Estimates, from a fitted model

ML-estimated highest phonon frequency [THz]:
CuBi(ZrSe3)2, 7.4
Cs6LaTbCl12, 7.9
ZrSnO4, 23
CoZnC2, 33
Cs2SnF6, 17
NiGa2Se4, 9.3
WTi2, 8.3
Rb2AgBiF6, 14
Ba0.1Ca0.9FeO2, 19
CuRb(SO4)2, 38
MnSe6O13, 26
InAs0.17P0.83, 9.8
BaAl2Ti2O8, 29
SbMnO3, 20
P2/c ZrBr4, 8.6
Tl2Te5, 4.8